- orthorhombic magnesium titanate (MgTiO₃) in Cmcm: ML-r²SCAN shear modulus μ 96 GPa
- Bi6NdTa3O18 in P1: ML-r²SCAN shear modulus μ 55 GPa
- orthorhombic Yb₂Pr₈Bi₆S₅ in Pmmm: ML-r²SCAN shear modulus μ 34.7 GPa
- monoclinic B₆H₁₆C₉N₄ in C2/c: ML-r²SCAN+rVV10 shear modulus μ 5.8 GPa
- monoclinic Mg₃Mo₂Pd₁₃ in C2/m: ML-r²SCAN shear modulus μ 68 GPa
- tetragonal Cu₃SnS₄: ML-r²SCAN shear modulus μ 28.6 GPa
- tetragonal BaRhSi in P4/nmm: ML-r²SCAN+rVV10 shear modulus μ 21.4 GPa
- orthorhombic ordered CaIn₀.₂₅Ga₀.₇₅ in Pmm2: ML-r²SCAN shear modulus μ 24.8 GPa
- RaHf3Ni6AgSn3 in C2/m: ML-r²SCAN shear modulus μ 36.6 GPa
- monoclinic Dy₂Zn₆Ge₃ in Cm: ML-r²SCAN shear modulus μ 51 GPa
- tetragonal BaZnNpO₅ in I4̄2d: ML-r²SCAN+U shear modulus μ 34.5 GPa
- monoclinic Ti₆B₄C₅ in C2/m: ML-r²SCAN shear modulus μ 205 GPa